Estimates, from a fitted model

Columns: ML-estimated linear coefficient of thermal expansion [10⁻⁶/K]; ML-estimated formation enthalpy per atom [eV/atom]; ML-estimated highest phonon frequency [cm⁻¹]; ML-estimated mean atomic volume [Å³]; ML-estimated characteristic Debye temperature [K]
Ga₂Zn (space group Pna2₁, No. 33) = 19.0 -0.07 207 17.86 309
SnGa2O4 = 7.5 -1.98 796 14.28 326
Cd₀.₂₅Ca₄.₇₅P₃O₁₂.₈₉H₀.₈₉F₀.₀₉Cl₀.₀₄ = 12.3 -3.07 1583 12.38 512
Ga₆P = 14.8 -0.13 328 20.3 288
Yb₀.₃Ge₂.₄Rh₄Sb₉.₆ = 10.6 -0.37 254 22.6 254
Sb0.02As0.98F5 = 28.8 -2.17 835 15.08 172
CoCuNiTi = 11.7 -0.31 295 12.03 471
KIr = 24.9 0.22 272 30.2 148
AuMo₂Si₂Zr = 8.2 -0.57 417 15.85 384
As₂O₆Sr = 8.7 -2.05 753 12.37 492
KO8Te2Tm = 11.3 -1.93 819 14.01 344
Ga₄Rb₁₂S₁₃ = 25.7 -1.35 370 30.9 187
NaO₆Si₂Sm = 10.4 -3.27 1073 12.74 493
AlK₂LiP₂ = 22.5 -0.79 475 23.0 346
Ba₁.₅Ca₀.₅CrTaO₆ = 8.5 -3.14 814 13.05 469
O₄PRh = 7.5 -1.79 1096 11.41 485
In₀.₇₅Sb₀.₂₅Te (space group Fm3̄m, No. 225) = 19.6 -0.36 118 31.3 163
Hf0.8Ge0.2O2 = 6.1 -3.47 775 10.94 460
BeSe₄Y₂ = 9.8 -1.78 448 24.7 249
CoFeO₃ = 9.1 -1.52 646 9.50 579
Ga₀.₉Pd₀.₁ = 18.5 -0.22 227 17.40 282
Tb₀.₂₅Y₀.₇₅ (space group P6₃/mmc, No. 194) = 9.6 -0.08 143 32.6 211
Sn(MoO4)2 = 8.5 -1.90 997 15.31 325
Co₀.₆₁Zn₀.₃₉O = 11.8 -1.45 524 10.02 468